Estimates, from a fitted model

Subject: NaGdW2O8 ML-estimated total thermal conductivity
Hi, the value is 3.77 W/(m K).

Mg5RhY    ML-estimated elastic constant C33    101 GPa

MnCeO3 displays an ML-estimated minimum direct gap of 1.35 electronvolts.

AgS3 (RT): ML-estimated formation enthalpy = -0.07 eV/at.

Inset: MoAg4C3S11; ML-estimated band-gap energy = 3.0 eV.

The ML-estimated coefficient of thermal conductivity characteristic of GeS4F4 is 1.63 W m⁻¹ K⁻¹.

Nd0.92Y0.08S1.96 displays an ML-estimated lowest direct gap of 2.47 eV.

Ca0.8Sr0.2Pd3P is described by an ML-estimated Debye temperature θ_D of 240 K.

Pb2SnRb4O7 / ML-estimated highest phonon frequency / 561 cm⁻¹

Datasheet — SiAu3
ML-estimated formation enthalpy ........ 0.01 eV/atom

Thanks — so LiNiS2 has an ML-estimated bulk modulus of 90 GPa, right?

ML-estimated band gap E_g of Y0.75Lu0.25MnO3 at 300 K: 1.3 eV

yeah TlFeZn [P4/nmm, no. 129] has an ML-estimated specific resistance of 202 μΩ-cm

Chapter 3 focuses on Rb2NaSmBr6 (space group Fm-3m), with an ML-estimated a-axis length of 10.89 Å.

Actually the ML-estimated band gap of Zn3Sr4H14 is 3.6 eV.

The ML-estimated band gap of BiGaTeCl4 is roughly 3.31 electron volts.